These calculated values have been blurred a little, so none is exact.

The free energy of segregation to grain boundaries for a solid solution of scandium in rhodium at a temperature of 450 K, according to approximate DFT (r2SCAN), is about -0.70 eV.
[approximate hybrid DFT (HSE06)] The transition level above valence band (-1/-2) for a pair made of a phosphorus atom occupying a tellurium lattice site and a cadmium vacancy in cubic cadmium telluride (remark: the host may rearrange around P_Te–v_Cd(-1); P_Te–v_Cd can rearrange into a lower defect) is about 0.32 eV.
Density functional theory with approximate r2SCAN with hybrid band edges puts the hole barrier for the a-Al0.8Y0.2O1.5/Ge interface (remark: a learned potential made the glass; this method failed its lab check) at about 2.91 eV.
System: a pair made of an aluminum atom occupying a scandium lattice site and a scandium vacancy in C-type scandia (remark: the host may rearrange around Al_Sc–v_Sc(+1)); functional: approximate DFT (r2SCAN); transition level above valence band (+1/0): about -0.09 eV.
For interstitial sulfur diffusion in aluminum oxide (R-3c, corundum, 2- charge state), the approximate hybrid DFT (HSE06) migration barrier (in all three dimensions) is 1.80 eV.
The approximate hybrid DFT (HSE06) data give the transition level below conduction band (+2/+1) for a sulfur atom occupying a carbon lattice site in 4H-silicon carbide as 0.70 eV.
For reference, the approximate hybrid DFT (HSE06) segregation energy (from the interior of Si) for the GaP/Si(001) heterojunction with Mg replacing an interfacial Si atom (areal density 1.69 × 10¹⁴ cm⁻²) is about -1.54 eV.
System: the Σ3(112) grain boundary of molybdenum with solute S in interstice 1; functional: approximate LDA (Quantum ESPRESSO, on a learned potential's structure, mesh ang: 31); segregation energy per defect: about -0.82 eV.
What does approximate DFT (r2SCAN) give for the lowest energy found relative to the nearest pair (charge 0, 5.55 Å apart) of a pair made of an arsenic atom occupying a silicon lattice site and a boron atom occupying a silicon lattice site in zincblende Si0.5Ge0.5 (F-43m, alloy in an ordered configuration) (remark: As_Si–B_Si(0) can rearrange into a lower defect)? 0.24 eV.
The approximate r2SCAN+rVV10 with HSE06 band edges prediction for the valence offset (film less substrate) of orthorhombic YAlO3(100) on a cubic ZrO2(110) substrate is -1.7 eV.
The energy relative to the main interface site (in place of Sb, in the interior of GaSb) for interfacial Sb-site S in the InAs/GaSb(001) heterostructure (areal density 1.33 × 10¹⁴ cm⁻²), according to approximate DFT (r2SCAN), is about 0.29 eV.
For the electron barrier for a cubic ThGe(100)/trigonal CaMg2Sb2(10-11) Schottky contact (remark: this method failed a lab check: a barrier's change between two metals on one substrate), the approximate r2SCAN+rVV10 with HSE06 band edges value is about 0.31 eV.
The approximate r2SCAN+rVV10 with HSE06 band edges hole barrier from the lower sheet into the upper for BiBrTe on ZrNBr (remark: this method failed a lab check: barrier for holes) is about -1.81 eV.
Result for copper-vacancy-assisted migration of copper-site gold in copper (Fm-3m, fcc), approximate DFT (r2SCAN) level, activation energy of diffusion: 1.61 eV.
Entry for interstitial hafnium diffusion in aluminum oxide (R-3c, corundum, 4+ charge state) (remark: 1 of the search's elastic bands or relaxations gave no result, which could hide a lower path): approximate hybrid DFT (HSE06) migration barrier (in all three dimensions) = about 4.28 eV.
For antimony occupying germanium or silicon sites at the interface of silicon grown on (001)-oriented Si0.75Ge0.25 (areal density 1.66 × 10¹⁴ cm⁻²) (remark: the alloy is an ordered stand-in), approximate hybrid DFT (HSE06) gives the segregation energy (from the interior of Si) as about 0.02 eV.
For monolayer ZrSeS stacked on monolayer MoTe2 (remark: this method failed a lab check: barrier for holes), the hole barrier from the lower sheet into the upper expected from approximate r2SCAN+rVV10 with HSE06 band edges is about 1.3 eV.
